# Output of a DFT surrogate for materials that may not exist (not calculations)

TeO3(11-20) [R-3c] on a LiTl(100) [Pm-3m] substrate | ML-r2SCAN+rVV10 (remark: this method failed a lab check) | ideal work of separation 4.23 J/m²
amorphous SiO2/HfO2 with an oxide layer of 75% Ba and 25% Th | ML-r2SCAN (remark: a learned potential made the glass; this method failed a lab check; the HfO2 is largely crystalline) | threshold voltage shift ΔVth -1.148 V
Fe86Ta14 glass | ML-r2SCAN (remark: a learned potential made the glass) | density 9.54 g/cm³
CuCrTiS4 [P2] | ML-r2SCAN and PBEsol+U | high-frequency dielectric constant ε∞ 19.6